Machine-learning estimates for real and hypothetical materials (not calculations):

V3O3(PO4)2 [P21/c], (10-2) surface, from the bulk band edges | ML-r2SCAN | valence band maximum below the vacuum level: 6.66 eV
orthorhombic Rb2Co3Se4 (110) surface [No. 72], from the bulk band edges | ML-HSE06 | valence band maximum below the vacuum level: 5.12 eV